Rough figures, taken from calculations and perturbed at random

approximate HSE run on monoclinic hafnia (P2_1/c, monoclinic), Sr_Hf-Lu_Hf pair (remark: the host may rearrange around Lu_Hf–Sr_Hf(+2); the host may rearrange around Lu_Hf–Sr_Hf(0)) finished: transition level above valence band (+2/0) = 0.08 eV